In place of calculations or measurements, all entries below give a machine-learned model's estimate of what the named method would yield. Some random noise has been added.

As for one S atom in an interstitial position and Fe at a site normally held by Si side by side in hafnon, HfSiO4 (remark: all defects neutral), the binding energy with ML-HSE06 comes out at about 3.2 eV.
Our ML-r2SCAN estimate of the segregation energy for a single Sb atom replacing Si located at the SiGe(001)/VP4 (relaxed from COD 1536132) boundary (remark: an idealized interface) is -1.3 eV.
The table lists the ML-r2SCAN segregation energy for one B atom in an interstitial position at the Si(110) face beneath a layer of HfGe (remark: an idealized interface) as -3.3 eV.
As for an interstitial vanadium atom sitting between the LaGe (relaxed from COD 7222537) film and the Si(111) surface (remark: an idealized interface), the segregation energy (final minus initial energy as the dopant leaves the semiconductor interior for the best interface site) with ML-r2SCAN comes out at -1.2 eV.
Here the association energy (energy released on pairing, with all species neutral) for the first-neighbour pair formed by Pd on the La sublattice and the F_O substitutional defect in LaAlO3 is given by ML-HSE06 as about 1.59 eV.
Property: segregation energy per dopant atom; system: the Zr interstitial sitting between the Y2In film and the Si(111) surface (remark: an idealized interface); ML-r2SCAN value: about -2.3 eV.
At the ML-HSE06 level, the neutral-pair binding energy for an interstitial Hf atom next to a single Hf interstitial in SiGe, ordered as zinc blende (the real alloy is random) is 2.0 eV.
What does ML-r2SCAN give for the interfacial segregation energy of one Al atom in an interstitial position in the interfacial region of Yb (fcc)/Si(001) (remark: an idealized interface)? about -2.9 eV.
